Output of a DFT surrogate for real and hypothetical materials (not first-principles results).

Calculations on Sr vacancy in Sr3AlP3 (space group Cmce) (in the growth that favours it most) with ML-r2SCAN+rVV10 with HSE06 band edges (remark: further charges may be stable) yield a formation energy for E_F in the middle of the band gap of 2.4 eV.
Calculations on a phosphorus antisite on the strontium site in SrLiP (space group P-6m2, #187) (at the chemical potential limit most favorable to the defect) with ML-r2SCAN+rVV10 with HSE06 band edges (remark: further charges may be stable) yield a formation energy for E_F in the middle of the band gap of 2.8 eV.
Calculations on Li on Ca's site in Ca3Sm2N4 (space group C2/c) (in the growth that favours it most) with ML-r2SCAN with HSE06 band edges (remark: further charges may be stable) yield a formation energy for E_F in the middle of the band gap of 1.1 eV.
With an ML model of the study of a defect (r2SCAN, against HSE06's band edges), we obtain for a copper interstitial defect in Nb2Sr2O7 (space group Cmcm, #63) (remark: further charges may be stable) a defect formation energy E_f (E_F at midgap, most favorable chemical potentials) of -0.1 eV.
Calculations on V on Zn's site in Zn4O(AsO4)2 (space group P21/c) (in the growth that favours it most) with ML-r2SCAN with HSE06 band edges (remark: further charges may be stable) yield a formation energy for E_F in the middle of the band gap of 0.3 eV.
Calculations on nitrogen at the oxygen position in orthorhombic Ta2Bi2CaO9 (at the chemical potential limit most favorable to the defect) with ML-r2SCAN with HSE06 band edges (remark: further charges may be stable) yield a formation energy for E_F in the middle of the band gap of 3.3 eV.
With ML-r2SCAN with HSE06 band edges, we obtain for phosphorus at the silicon position in Zr3SiO8 (space group I-42m, #121) (at the chemical potential limit most favorable to the defect) (remark: further charges may be stable) a formation energy for E_F in the middle of the band gap of -0.9 eV.
Calculations on Tc on Re's site in Re2TcO6 (space group P-31m) (in the growth that favours it most) with ML-r2SCAN with HSE06 band edges (remark: further charges may be stable) yield a formation energy for E_F in the middle of the band gap of 0.1 eV.
Calculations on aluminum at the germanium position in Cu6BaGe2S8 (space group Pbcm, #57) (at the chemical potential limit most favorable to the defect) with ML-r2SCAN with HSE06 band edges (remark: further charges may be stable) yield a formation energy for E_F in the middle of the band gap of -0.1 eV.
Calculations on a copper interstitial defect in MnMg4Se5 (space group I-4, #82) (at the chemical potential limit most favorable to the defect) with ML-r2SCAN+rVV10 with HSE06 band edges (remark: further charges may be stable) yield a formation energy for E_F in the middle of the band gap of 1.2 eV.
Calculations on antimony at the selenium position in Cu2SiSeS2 (space group Imm2, #44) (at the chemical potential limit most favorable to the defect) with ML-r2SCAN with HSE06 band edges (remark: further charges may be stable) yield a formation energy for E_F in the middle of the band gap of 1.2 eV.
Calculations on an oxygen vacancy in YbDy3O6 (space group Cmc21, #36) (at the chemical potential limit most favorable to the defect) with ML-r2SCAN with HSE06 band edges (remark: further charges may be stable) yield a formation energy for E_F in the middle of the band gap of -0.8 eV.